Estimates for ideal, clean interfaces

ML-predicted r2SCAN+rVV10 predicts that the interface between AgMg (110) and RuB₂ (210) (ruthenium diboride structure) (remark: this method has passed no lab check, and failed one on pairs that react) has an interfacial work of separation of 2.58 J/m2. ML-predicted r2SCAN+rVV10 predicts that cubic CoSi (110) with a cubic ScPt₃ (110) overlayer has an interfacial work of separation of 3.98 J/m2. ML-predicted r2SCAN+rVV10 gives tetragonal Ba₃SiO₅ (001) with a tetragonal SrMoO₄ (001) overlayer an interfacial work of separation of 0.71 J/m2. ML-predicted r2SCAN+rVV10 predicts that P4/nmm ZrS(001) on P63/mmc Pm(0001) has an interfacial work of separation of 1.68 J/m2. ML-predicted r2SCAN+rVV10 gives P-6m2 InSe(0001) on Fm-3m Na2S(111) an interfacial work of separation of 0.23 J/m2. ML-predicted r2SCAN+rVV10 predicts that I-42d MgSiAs2(101) on P-4m2 AlInP2(100) [zincblende (110)] has an interfacial work of separation of 1.07 J/m2. ML-predicted r2SCAN+rVV10 predicts that P4/nmm ZrSiS(001) on P42/mnm Bi2MgO6(100) (remark: this method failed a lab check: work of separation) has an interfacial work of separation of 1.31 J/m2. ML-predicted r2SCAN+rVV10 gives Ca(001) on ZrSi2(001) (C49 structure) (remark: this method has passed no lab check, and failed one on pairs that react) an interfacial work of separation of 1.62 J/m2. ML-predicted r2SCAN+rVV10 predicts that Fm-3m LuS(100) on Im-3m Li(100) has an interfacial work of separation of 0.92 J/m2. ML-predicted r2SCAN+rVV10 gives the interface between Sr (001) and ZrO₂ (110) (polar orthorhombic hafnia structure) (remark: this method failed a lab check: a work of adhesion's change between two substrates) an interfacial work of separation of 1.21 J/m2. ML-predicted r2SCAN+rVV10 predicts that P63/mmc Mg(10-10) on Pnma CuSbS2(001) (remark: this method failed a lab check: work of separation) has an interfacial work of separation of 1.14 J/m2. ML-predicted r2SCAN+rVV10 predicts that the interface between Au (001) and YAlO₃ (001) (orthorhombic perovskite structure) (remark: this method failed a lab check: a work of adhesion's change between two substrates) has an interfacial work of separation of 1.02 J/m2. ML-predicted r2SCAN+rVV10 predicts that hexagonal V₂GaC (0001) with a hexagonal Ru (10-10) overlayer has an interfacial work of separation of 6.01 J/m2. ML-predicted r2SCAN+rVV10 gives tetragonal PbBrF (001) with a tetragonal Mo₃B₂ (110) overlayer (remark: this method failed a lab check: work of separation) an interfacial work of separation of 0.91 J/m2. ML-predicted r2SCAN+rVV10 predicts that cubic TaIr₃ (100) with a cubic MgAg (110) overlayer has an interfacial work of separation of 3.6 J/m2. ML-predicted r2SCAN+rVV10 gives cubic Mg₃P₂ (110) with a cubic InAs (110) overlayer an interfacial work of separation of 1.49 J/m2. ML-predicted r2SCAN+rVV10 predicts that Fm-3m ScSe(100) on Pm-3m ErMg(110) has an interfacial work of separation of 1.47 J/m2. ML-predicted r2SCAN+rVV10 predicts that tetragonal CsN₃ (101) with an orthorhombic CuSe₂ (001) overlayer (remark: this method failed a lab check: work of separation) has an interfacial work of separation of 0.43 J/m2. ML-predicted r2SCAN+rVV10 predicts that the interface between Mg (0001) and BaO-terminated BaSnO₃ (001) (cubic perovskite structure) (remark: this method failed a lab check: a work of adhesion's change between two substrates) has an interfacial work of separation of 0.69 J/m2. ML-predicted r2SCAN+rVV10 predicts that orthorhombic ThSe₂ (100) with a SiC (100) [F-43m] overlayer has an interfacial work of separation of 2.5 J/m2. ML-predicted r2SCAN+rVV10 predicts that the interface between Au (111) and MgF₂ (110) (rutile structure) (remark: this method failed a lab check: a work of adhesion's change between two substrates) has an interfacial work of separation of 0.45 J/m2. ML-predicted r2SCAN+rVV10 gives Cd(0001) on CaWO4(001) (scheelite structure) (remark: this method failed a lab check: a work of adhesion's change between two substrates) an interfacial work of separation of 0.36 J/m2. ML-predicted r2SCAN+rVV10 gives Pbam Y4C5(100) on P63/mmc AlTi4N3(0001) an interfacial work of separation of 2.5 J/m2. ML-predicted r2SCAN+rVV10 predicts that GaSe (0001) [P-6m2] with a cubic Cu₃VSe₄ (110) overlayer has an interfacial work of separation of 0.35 J/m2. ML-predicted r2SCAN+rVV10 gives Pm-3m PrB6(111) on Pnma Ni3B(010) an interfacial work of separation of 3.58 J/m2. ML-predicted r2SCAN+rVV10 predicts that orthorhombic HfSi (001) with a rhombohedral PdCoO₂ (01-12) overlayer has an interfacial work of separation of 2.5 J/m2. ML-predicted r2SCAN+rVV10 predicts that cubic CaO (100) with a tetragonal MoO₂ (101) overlayer (remark: this method failed a lab check: work of separation) has an interfacial work of separation of 1.14 J/m2. ML-predicted r2SCAN+rVV10 predicts that P-3m1 MgO2H2(0001) on P63/mmc InSe(0001) has an interfacial work of separation of 0.21 J/m2. ML-predicted r2SCAN+rVV10 gives tetragonal Ba₃SiO₅ (112) with a cubic HoHg (110) overlayer (remark: this method failed a lab check: work of separation) an interfacial work of separation of 1.28 J/m2. ML-predicted r2SCAN+rVV10 predicts that La(111) on TiO2(101) (rutile structure) (remark: this method failed a lab check: a work of adhesion's change between two substrates) has an interfacial work of separation of 2.17 J/m2. ML-predicted r2SCAN+rVV10 predicts that Bi(0001) on S-ended Ti2SC(0001) (211 MAX structure) (remark: this method has passed no lab check, and failed one on pairs that react) has an interfacial work of separation of 0.65 J/m2. ML-predicted r2SCAN+rVV10 predicts that the interface between Fe (110) and C (111) (diamond structure) (remark: this method failed its lab check) has an interfacial work of separation of 2.45 J/m2.